compound  symmetry  case  theory  remark  result
Zn8Si18O41(BO3)2  P1, No. 1  -  ML-r2SCAN  -  optical dielectric constant 2.38
AlInN2 (010) [wurtzite (10-10)] on tetragonal BaTiO3 (100)  -  -  ML-r²SCAN+rVV10 with HSE06 band edges  -  valence band step from BaTiO3 to AlInN2 0.99 eV
GaAlP2  R3m, No. 160  -  ML-HSE06  -  optical dielectric constant 8.1
Hf2TaBi3  R-3m  (01-12) surface  ML-r2SCAN  -  surface formation energy 0.50 J/m2
ScZr2NiCu2Zn3  Amm2  -  ML-r2SCAN  -  plasma energy 3.35 eV
Na3AlO3  P63mc  -  ML-PBEsol+U  without LO-TO splitting  ω_max(Γ) 818 cm⁻¹
Co2InSnO6(10-17) slab  R3, No. 146  -  ML-r²SCAN+U  -  VBM depth below vacuum 5.84 eV
amorphous SiO2–HfO2 dielectric stack incorporating a layer of Ti–Rb–O with cation fractions of 75% Ti and 25% Rb  -  -  ML-r2SCAN  a learned potential made the glass; this method failed a lab check; the HfO2 is largely crystalline  threshold voltage shift -0.692 V
stack of two ZnAl2S4 monolayers  -  -  ML-r²SCAN+rVV10  this method failed a lab check  energy per unit area required to separate the layers 0.449 J/m2
ZrSiTe contact to 1L-PdSe2  -  -  ML-r²SCAN+rVV10  -  unrelaxed work of separation W_sep 0.29 J/m2
ScMnOS  P4/nmm, No. 129  neutral O vacancy, oxygen chemical potential at its upper limit  ML-r2SCAN  -  formation enthalpy 5.89 eV
Sr2MgTi2Al4Ir3  Cmc2_1, No. 36  -  ML-PBEsol  -  compression modulus 86 GPa
78Ta2O5·16Sc2O3·6Nb2O5 glass  -  -  ML-r2SCAN  a learned potential made the glass  static dielectric constant ε0 18.9
CuAu (101)/Al-terminated Ti2AlN (0001)  -  -  ML-r²SCAN+rVV10  this method failed a lab check  reversible work per unit area to separate the interface into two free surfaces 3.07 J/m2
AgSiCdTe3  P-6m2, No. 187  -  ML-r2SCAN  -  E_form -0.15 eV/atom
Nd3Ga2RhCu3  I4mm, No. 107  -  ML-r2SCAN  -  E_form -0.49 eV/atom